Source of all values: a machine-learned model estimating the named method's output, not calculations or measurements. Some random noise has been added.

In estimated r2SCAN, the dopant segregation energy (positive if the dopant prefers the semiconductor interior to every interface site) associated with substitutional Be at the Si(001) face beneath a layer of TaPt2 (remark: an idealized interface) is -1.9 eV.
The relaxed work of separation (cost per unit area of detaching the film, with the impurity on the more favourable face) obtained with estimated r2SCAN for a layer of V(110) on a substrate of fluorite-type NiSi2(110) with O at a dose of 7.3e14 cm^-2 sandwiched between them (remark: not checked against measurements) is about 1.0 J/m².
Here the overall cluster binding energy (all species neutral, positive when more stable than the fully separated parts) for the SeMg3V complex in germanium is given by estimated HSE06 as 5.3 eV.
Entry for Co at a site normally held by Ge and one Cd atom in place of a host Si atom in adjacent positions in the SiGe lattice: estimated HSE06 binding energy (cost of moving the two defects far apart, all species neutral) = about 1.0 eV.
For RuAl(110) on rhombohedral perovskite-type LaAlO3(10-14) with Cl at an areal density of 12.3 nm^-2 trapped beneath the film (remark: this method failed a lab check: a work of adhesion's change between two substrates), the interfacial work of separation (both surfaces relaxed, impurity retained by the one that binds it more strongly) expected from estimated r2SCAN+rVV10 is 1.0 J/m².
The estimated r2SCAN+rVV10 functional places the work of separation after relaxation for the Tl(0001)/α-cristobalite-type SiO2(001) interface after the addition of 4.2 atoms of C per square nanometre (remark: this method failed a lab check: a work of adhesion's change between two substrates) at 0.4 J/m².
The predicted work of separation after relaxation for Pb(111) deposited over N impurities at 2.3e14 cm⁻² on baddeleyite-type ZrO2(-111) (remark: not checked against measurements), using estimated r2SCAN, is 0.52 J/m2.
Estimated r2SCAN puts the relaxed interfacial work of separation for the Rh(111)/lithium niobate-type LiNbO3(11-20) interface after the addition of N at 8.2 atoms per nm² (remark: not checked against measurements) at 0.16 J/m².
If estimated r2SCAN+rVV10 is used for the Mg(0001)/NbC(001) (rock salt structure) interface with O at 10.0 atoms per nm² (remark: this method has passed no lab check, and failed one on pairs that react), the resulting relaxed separation energy per unit area is 1.2 J/m2.
The short answer is that the estimated r2SCAN relaxed interfacial work of separation for the CuPd(110)-on-WO2(100) (tugarinovite structure) interface carrying 13.5 atoms/nm² of S (remark: not checked against measurements) is 1.65 J/m2.
Checked the estimated r2SCAN segregation energy (final minus initial energy as the dopant leaves the semiconductor interior for the best interface site) for an interface between Cu and Si(110) containing the Ru_i defect (remark: an idealized interface) and got -2.2 eV.
Modelling the S_Te substitutional defect and a single N atom replacing Te on neighbouring sites in CdTe (F-43m) with estimated HSE06, one finds that the pairing energy (isolated neutral defects minus neutral pair, positive if bound) is -0.09 eV.
In the case of a single As atom replacing Si placed at the amorphous Y0.8Ta0.2O1.7-on-SiGe3(001) interface (remark: an idealized interface; a learned potential made the glass), the bulk-to-interface transfer energy (dopant energy at the best interface site minus that in the semiconductor) from estimated r2SCAN is about -1.08 eV.
For the binding energy for an interstitial Co atom in the first coordination shell of an interstitial Li atom in Cu2O (remark: all defects neutral), the estimated HSE06 value is 1.5 eV.
With the estimated r2SCAN functional, the interfacial work of separation for an interface holding 11.4 Ti atoms per square nanometre between Tl(0001) and TaN-ended ε-TaN-type TaN(11-21) (remark: not checked against measurements) works out to about 1.94 J/m².
Within the estimated r2SCAN approximation, the interfacial dopant segregation energy for the S-on-Si substitution at the buried interface of Zr5Ge3 (Mn5Si3 type)-covered Si(001) (remark: an idealized interface) takes the value about -3.1 eV.
The defect-pair binding energy (all species neutral, positive for attraction) for the B-on-Ge substitution with the F_Ge substitutional defect as its nearest neighbour in SiGe, according to estimated HSE06, is 0.98 eV.
Next is the TiN(001)/PtSi(011) (MnP structure) interface with a sheet density of 3.4e14 C atoms per cm² (remark: not checked against measurements), where estimated r2SCAN puts the relaxed work of separation (cost per unit area of detaching the film, with the impurity on the more favourable face) at about 0.9 J/m².
